{"formula": "ordered Cs0.25Rb0.75AgCl2", "sg": "#63", "xc": "ML-r²SCAN+rVV10", "mean electron effective mass [m_e]": 0.45}
{"formula": "L12 ThRh3(100)/cubic MgAl2O4(110) interface", "xc": "ML-r²SCAN+rVV10 with HSE06 band edges", "remark": "this method failed a lab check", "electron barrier [eV]": 3.39}